Output of a DFT surrogate for known or invented materials

crystal, theory, remark, mass density [g/cc]
"non-crystalline SiO2-ZrO2-Al2O3 (38.9 mol% ZrO2 and 8.1 mol% Al2O3, balance SiO2)", ML-r²SCAN+rVV10, a learned potential made the glass, 3.45
non-crystalline Zr0.53Hf0.23Al0.18Si0.06O1.56N0.23, ML-r²SCAN+rVV10, a learned potential made the glass, 6.05
"non-crystalline SiO2-TiO2 (32 mol% TiO2, balance SiO2)", ML-r²SCAN+rVV10, a learned potential made the glass, 2.56
amorphous W50Ge37Ir13, ML-DFT-r2SCAN, a learned potential made the glass, 14.60
"non-crystalline Bi2O3-PbO-TiO2 (40.8 mol% Bi2O3 and 11.3 mol% TiO2, balance PbO)", ML-r²SCAN+rVV10, a learned potential made the glass, 8.03
"non-crystalline P2O5/K2O/Li2O-doped SiO2 (10.6 mol% P2O5, 9.9 mol% K2O and 3.7 mol% Li2O)", ML-r²SCAN+rVV10, a learned potential made the glass, 2.25
amorphous Ti51As49, ML-r²SCAN+rVV10, a learned potential made the glass, 5.30
"non-crystalline Ga2O3-SnO2-SiO2-GeO2 (25.5 mol% SiO2, 21.2 mol% Ga2O3 and 10.9 mol% GeO2, balance SnO2)", ML-r²SCAN+rVV10, a learned potential made the glass, 4.98